Formula  Functional  Remark  Bond length averaged over all bonds [Å]
71.8SiO2-19.9Al2O3-8.3La2O3 glass (mol%)  ML-r2SCAN+rVV10  a learned potential made the glass  1.860
46Sc2O3-36.5SiO2-17.5GeO2 glass (mol%)  ML-r2SCAN+rVV10  a learned potential made the glass  1.983
As25Sb75 glass  ML-r2SCAN+rVV10  a learned potential made the glass  2.792
37.4TiO2-17Nb2O5-32.7ZrO2-12.9SiO2 glass (mol%)  ML-r2SCAN+rVV10  a learned potential made the glass  1.981
amorphous O52H37Ti11 at 2.378 g/cm³  ML-r2SCAN+rVV10  a learned potential made the glass  1.765
F58H42 glass (density 2.215 g/cm³)  ML-r2SCAN+rVV10  a learned potential made the glass  1.763
48HfO2-40.2SiO2-11.7Ta2O5 glass (mol%)  ML-r2SCAN+rVV10  a learned potential made the glass  1.927
69.9In2O3-17.7SiO2-7.1Nb2O5-5.3HfO2 glass (mol%)  ML-r2SCAN+rVV10  a learned potential made the glass  2.103